Estimated by a model fitted to DFT

formula	method	work of separation [J/m2]
Zr3Te (100)/bcc W (100) interface	estimated r2SCAN+rVV10	4.51